Learned estimates of DFT results for possibly hypothetical materials (not calculations):

ML-r2SCAN shifted to the HSE06 gap run on Ag3 Al8 Ga1 O22 P2 Si1 (C2/m) finished: onset of direct absorption at 1 per μm = 5.10 eV
ML-r2SCAN shifted to the HSE06 gap run on Ga2 P4 Sr3 (C2/c) finished: onset of direct absorption at 1 per μm = 2.20 eV